formula  symmetry  system  functional  50% thermal conductivity accumulation frequency [cm⁻¹]
SrTeO4  #62  T/K = 300  ML-r2SCAN  52.0
MgHgSr2S4  #121  T/K = 300  ML-r2SCAN  37.9
ordered SnSe0.5S0.5  #160  T/K = 300  ML-r²SCAN+rVV10  40.2
Al5Ga5Po3As6Se3  #25  T/K = 300  ML-r²SCAN+rVV10  44.6
SrMgGa4Sn2N8  Pc  at 300 K  ML-r2SCAN  60.7
SrSe2S  P-421m  at 300 K  ML-r²SCAN+rVV10  42.3
LaP3O9  #9  T/K = 300  ML-r2SCAN  40.8
Cu6Fe2SiS8  #115  T/K = 300  ML-r2SCAN  35.3
MgAl2Te4  I-4  at 300 K  ML-r²SCAN+rVV10  33.9
Ba2Sb2O7  #74  T/K = 300  ML-r2SCAN  60.3
Sr6DyRh(AlO3)6  #148  T/K = 300  ML-r2SCAN  51.5
Zn2CoSiO5  #12  T/K = 300  ML-r²SCAN+U  56.8
Li7SbO6  #146  T/K = 300  ML-r2SCAN  75.2
KIrV2O7  #13  T/K = 300  ML-r²SCAN+U  52.9
MgCdCu2GeS5  #121  T/K = 300  ML-r2SCAN  33.4
Ba2OS  #59  T/K = 300  ML-r²SCAN+rVV10  42.3
Cs2P3Ir3Se4  #225  T/K = 300  ML-r²SCAN+rVV10  43.4
MgHgCd2S4  #121  T/K = 300  ML-r2SCAN  28.7
Na2HgGeTe4  #121  T/K = 300  ML-r²SCAN+rVV10  26.3
RbGe3NbO9  #188  T/K = 300  ML-r2SCAN  60.3
Ca2Mg6ZnSb6  P-1  at 300 K  ML-r²SCAN+rVV10  31.4
InAl3(BO3)4  #155  T/K = 300  ML-r2SCAN  111
Ca8PAu2F21  #2  T/K = 300  ML-r2SCAN  43.4
RbPaZn12As6S2O28  #129  T/K = 300  ML-r²SCAN+rVV10  39.9